Estimated by a model fitted to DFT

[surrogate r2SCAN+rVV10] F4̄3m zinc telluride (110) with a P4₂/n Nb₃Si(110) overlayer (remark: this method failed a lab check: work of separation): work of separation W_sep = 2.21 J/m2
[surrogate r2SCAN+rVV10] R3̄m KTbS₂(101̄1) with an I4₁/amd tin(110) overlayer (remark: this method failed a lab check: work of separation): work of separation W_sep = 0.59 J/m2
[surrogate r2SCAN+rVV10] P6/mmm magnesium diboride (0001) with a P3̄1c Ti₆O(0001) overlayer: work of separation W_sep = 8.38 J/m2
[surrogate r2SCAN+rVV10] I4̄2d copper indium diselenide (101) with an I4̄2m silver zinc tin sulfide (103) overlayer: work of separation W_sep = 0.68 J/m2
[surrogate r2SCAN+rVV10] I4₁/amd tin(100) with a Pm3̄m trinickel silicide (110) overlayer: work of separation W_sep = 3.12 J/m2
[surrogate r2SCAN+rVV10] Pnma calcium zirconate (010) with a Pnnm chromium tetraboride (101) overlayer (remark: this method failed a lab check: work of separation): work of separation W_sep = 1.74 J/m2
[surrogate r2SCAN+rVV10] Ce(001) on ZrO2(101) (tetragonal zirconia structure) (remark: this method failed a lab check: a work of adhesion's change between two substrates): work of separation W_sep = 1.86 J/m2
[surrogate r2SCAN+rVV10] P6₃/mmc molybdenum diselenide (0001) with a Pm3̄m BaNbO₃(100) overlayer (remark: this method failed a lab check: work of separation): work of separation W_sep = 1.1 J/m2